The numbers that follow are not calculations or measurements: all are machine-learned estimates of what the specified method would give. Some random noise has been added.

Within ML-predicted HSE06, the binding energy (positive if they attract) (between neutral defects) for the Va_N–Mn_Si complex in sinoite (Si2N2O) comes to 3.38 eV.
The ML-predicted HSE06 data give the binding energy (positive if they attract) (between neutral defects) for a vacancy of N next to Al on B's site in h-BN (P63/mmc) as 2.6 eV.
Density functional theory with ML-predicted HSE06 puts the binding energy (positive if they attract) (between neutral defects) for the Sb-Fe pair (Sb_As–Fe_Ga) in cubic GaAs at 0.5 eV.
The binding energy (positive if bound) for neutral defects obtained with ML-predicted HSE06 for a vacancy of W next to Se on S's site in 2H-WS2 (P63/mmc) is 0.4 eV.
Note that the ML-predicted HSE06 E$_{bind}$ (> 0 is attractive) for neutral defects for the C–Co complex (C$_{\mathrm{O}}$–Co$_{\mathrm{i}}$) in alpha-Al$_{2}$O$_{3}$ (R$\bar{3}$c, No. 167) is 6.6 eV.
What does ML-predicted HSE06 give for the complex binding energy for neutral pair from neutral constituents (positive means attraction) of Cu on Mo's site next to interstitial B in 2H-MoS2 (P63/mmc)? 2.77 eV.
At the ML-predicted HSE06 level, the defect-pair binding energy for an added Na atom on top of the layer in the first coordination shell of Cd on the Mo sublattice in single-layer MoSe2 (remark: all defects neutral) is about 2.2 eV.
For reference, the ML-predicted HSE06 complex binding energy (energy released on pairing) for neutral defects for As on Ti's site next to Cr on Ti's site in rutile TiO2 (P42/mnm) is 2.70 eV.
With the ML-predicted HSE06 functional, the binding energy (positive if they attract) (between neutral defects) for Cu-site Ga paired with Cu-site Al (GaCu–AlCu) in Cu2O (Pn-3m) works out to 1.43 eV.
Evaluating the E_bind (energy cost of separating the pair) for neutral pair from neutral constituents for silicon at the zinc position adjacent to phosphorus at the oxygen position in monoclinic InGaZnO₄ (IGZO) (P2/m, ordered arrangement of the alloy atoms) with ML-predicted HSE06 gives 1.6 eV.
Property: binding energy of the complex (isolated defects minus complex) for neutral defects; system: H on O's site next to P on O's site in wurtzite BeO (P63mc); ML-predicted HSE06 value: about 0.4 eV.
ML-predicted HSE06 pairing energy (neutral pair from neutral constituents, positive = bound) for Fe substituting for Hf complexed with Al in an interstitial position in ordered Hf$_{0.5}$Zr$_{0.5}$O$_2$ (Pc, No. 7, an ordered alloy): 6.9 eV.
The pairing energy (> 0 is attractive) for neutral defects for Au on Y's site next to Bi on O's site in cubic Y2O3 (Ia-3), according to ML-predicted HSE06, is 3.31 eV.
The binding energy E_b for neutral defects (positive means attraction) for a pair made of Fe substituting for Mo and a Li interstitial in molybdenite (molybdenum disulfide) (P63/mmc), according to ML-predicted HSE06, is 1.2 eV.
Based on ML-predicted HSE06, the binding energy E_b (positive means attraction) for neutral defects for Na in an interstitial position neighboring a vacant Sc site in C-type scandia is estimated at about 7.1 eV.
In the ML-predicted HSE06 description of the Mn adatom paired with one Y atom in place of a host Mo atom at nearest-neighbour distance in single-layer MoS2, the defect binding energy (pair and separate parts all uncharged, positive means bound) is 1.98 eV.
Going by ML-predicted HSE06, the pair binding energy (neutral defects, positive if bound) for the Br_S–Zr_i pair in tungstenite (WS2) (P63/mmc) should be 0.3 eV.
